LaCoP₂O₈ (#164) was studied in ML-r2SCAN+U, where its asymptotic Curie temperature equals -27 K.